Estimates for ideal, clean interfaces

According to ML-predicted r2SCAN+rVV10, a film of Pu2C3-type yttrium sesquicarbide (110) on monoclinic zirconium tritelluride (001) has a work of separation of 1.83 J/m². According to ML-predicted r2SCAN+rVV10, a film of tetragonal barium titanate (110) on rhombohedral AgScO2(0001) has a work of separation of 1.3 J/m². According to ML-predicted r2SCAN+rVV10, a film of scheelite-type CaZnF4(001) on rhombohedral bismuth telluride (0001) has a work of separation of 0.28 J/m². At the ML-predicted r2SCAN+rVV10 level, the interface between cobalt aluminide (110) and bismuth oxide (010) (remark: this method failed a lab check: a work of adhesion's change between two substrates) shows a work of separation of 1.16 J/m². According to ML-predicted r2SCAN+rVV10, a film of hexagonal cadmium(10-11) on cubic gallium antimonide (110) (remark: this method failed a lab check: work of separation) has a work of separation of 0.99 J/m². At the ML-predicted r2SCAN+rVV10 level, Im-3m K(111) on P-3m1 PtS2(0001) (remark: this method failed a lab check: work of separation) shows a work of separation of 0.97 J/m². According to ML-predicted r2SCAN+rVV10, a film of orthorhombic SrCaGe(100) on tetragonal copper zinc germanium selenide (101) has a work of separation of 1.74 J/m². According to ML-predicted r2SCAN+rVV10, I4/mcm TlInSe2(110) on R-3c NaNO3(10-14) has a work of separation of 0.32 J/m². According to ML-predicted r2SCAN+rVV10, a film of cubic zinc gallate (111) on hexagonal zinc oxide (0001)A has a work of separation of 3.1 J/m². According to ML-predicted r2SCAN+rVV10, I41md TaAs(101) on Immm K2PtS2(011) (remark: this method failed a lab check: work of separation) has a work of separation of 0.58 J/m². At the ML-predicted r2SCAN+rVV10 level, a film of hexagonal niobium diboride (10-11) on cubic MgPd(110) shows a work of separation of 2.76 J/m². According to ML-predicted r2SCAN+rVV10, a film of fluorite-type PtIn2(111) on cubic silicon(110) (remark: this method failed a lab check: work of separation) has a work of separation of 1.75 J/m². At the ML-predicted r2SCAN+rVV10 level, a film of fcc platinum(111) on titanium disilicide (010) [Cmcm] shows a work of separation of 4.93 J/m². According to ML-predicted r2SCAN+rVV10, a film of hexagonal SrPd5(11-21) on hexagonal Mo2GaC(0001) has a work of separation of 3.99 J/m². According to ML-predicted r2SCAN+rVV10, a film of L12 CuAu3(110) on cubic strontium titanate (100) (remark: this method failed a lab check: work of separation) has a work of separation of 1.24 J/m². According to ML-predicted r2SCAN+rVV10, a film of D0a TaNi3(010) on tetragonal magnesium fluoride (101) (remark: this method failed a lab check: work of separation) has a work of separation of 1.14 J/m². At the ML-predicted r2SCAN+rVV10 level, a film of tetragonal niobium arsenide (101) on fcc copper(110) shows a work of separation of 2.6 J/m². At the ML-predicted r2SCAN+rVV10 level, a film of rhombohedral antimony telluride (0001) on cubic cadmium fluoride (111) shows a work of separation of 0.29 J/m². At the ML-predicted r2SCAN+rVV10 level, a film of body-centered tetragonal indium(001) on perovskite gadolinium orthogallate (100) (remark: this method failed a lab check: work of separation) shows a work of separation of 0.58 J/m². According to ML-predicted r2SCAN+rVV10, a film of cubic lead telluride (100) on rhombohedral neodymium aluminate (01-12) has a work of separation of 0.7 J/m². According to ML-predicted r2SCAN+rVV10, Cu3Au(111) on Si-ended CoSi(111) (FeSi structure) (remark: this method has passed no lab check, and failed one on pairs that react) has a work of separation of 3.02 J/m². According to ML-predicted r2SCAN+rVV10, a film of orthorhombic Pd3Te2(110) on β-Mo2N(100) has a work of separation of 2.57 J/m². According to ML-predicted r2SCAN+rVV10, a film of cubic YIr2(100) on fcc copper(110) has a work of separation of 3.42 J/m². According to ML-predicted r2SCAN+rVV10, P63/mmc Ru2B3(10-11) on Pnma PtSi(011) has a work of separation of 3.06 J/m². At the ML-predicted r2SCAN+rVV10 level, a film of cubic cadmium telluride (110) on orthorhombic lead chloride (100) shows a work of separation of 0.25 J/m². According to ML-predicted r2SCAN+rVV10, a film of fcc gold(110) on cubic lithium telluride (110) (remark: this method failed a lab check: work of separation) has a work of separation of 1.1 J/m². According to ML-predicted r2SCAN+rVV10, R-3c Zr3O(0001) on P63/mcm Mn5Ge3(10-10) has a work of separation of 3.4 J/m². According to ML-predicted r2SCAN+rVV10, a film of D03 LaMg3(111) on β-Ta2N(0001) has a work of separation of 3.13 J/m². According to ML-predicted r2SCAN+rVV10, a film of orthorhombic Zr2Se(100) on cubic HoTl(110) has a work of separation of 1.81 J/m². According to ML-predicted r2SCAN+rVV10, a film of trigonal discandium carbide (01-11) on cubic rubidium chloride (100) (remark: this method failed a lab check: work of separation) has a work of separation of 0.39 J/m². At the ML-predicted r2SCAN+rVV10 level, Pnma LaLuO3(001) on Ia-3 Mg3P2(110) shows a work of separation of 1.83 J/m². According to ML-predicted r2SCAN+rVV10, a film of fcc platinum(111) on bcc vanadium(110) has a work of separation of 6.66 J/m².